Surrogate-model predictions

Crystal  Space group  Case  Theory  Remark  Result
α-gallium mononitride  -  complex formed by Si replacing N and As replacing Ga (SiN–AsGa)  surrogate DFT-HSE06  -  binding energy Eb for As_Ga^•• + Si_N^× -> (As_Ga-Si_N)^•• (positive means attraction) 1.09 eV
zinc-blende gallium monoarsenide  -  complex formed by Sr replacing Ga and a Ga-on-As antisite (SrGa–GaAs)  estimated DFT-HSE06  -  binding energy Eb for Ga_As′ + Sr_Ga′ -> (Ga_As-Sr_Ga)′′ (positive means attraction) -0.08 eV
Cu2O  Pn-3m  Co migration by the interstitial mechanism, cuprite, charge +2  ML-predicted DFT-r2SCAN  -  migration barrier 0.55 eV
diamond cubic Si  Fd-3m  interstitial Cl next to interstitial F  ML-predicted DFT-HSE06  -  binding energy Eb for Cl_i^• + F_i^• -> (Cl_i-F_i)^•• (positive means attraction) 0.17 eV
c-diindium trioxide  -  complex formed by the H interstitial and P replacing In (H_i–P_In)  ML-DFT-HSE06  shallow levels aren't counted  E(1+/3+) - E_VBM 2.05 eV
hexagonal boron nitride  -  complex formed by the O interstitial and Cl replacing N (O_i–Cl_N)  ML-predicted DFT-HSE06  -  binding energy Eb for Cl_N^•• + O_i′′ -> (Cl_N-O_i)^× (positive means attraction) 4.83 eV
m-hafnium(IV) oxide  -  complex formed by the O self-interstitial and Ag replacing Hf (O_i–Ag_Hf)  ML-DFT-HSE06  shallow levels aren't counted  E(2-/1-) - E_VBM 2.06 eV
monoclinic gallium sesquioxide  -  complex formed by Si replacing O and Mo replacing Ga (SiO–MoGa)  estimated DFT-HSE06  -  binding energy Eb for Mo_Ga^••• + Si_O^•••• -> (Mo_Ga-Si_O)^••••••• (positive means attraction) -2.57 eV
carbon  Fd-3m  complex formed by the Na interstitial and a Mg substitutional (Na_i–Mg_C)  ML-estimated DFT-HSE06  -  binding energy Eb for Mg_C′′ + Na_i^• -> (Mg_C-Na_i)′ (positive means attraction) 3.44 eV
3C-carborundum  F-43m  vacancy-mediated O diffusion on the Si sublattice, neutral charge state  ML-DFT-r2SCAN  -  migration barrier 6.81 eV
hafnium zirconate  Pc  complex formed by La replacing Hf and Ga replacing Zr (LaHf–GaZr), compositionally ordered alloy  ML-predicted DFT-HSE06  shallow levels aren't counted  E(0/1+) - E_VBM 0.63 eV
zinc-blende ZnS  F-43m  Al on Zn's site next to Sb on Zn's site  estimated DFT-HSE06  shallow levels aren't counted  E(0/1+) - E_VBM 2.11 eV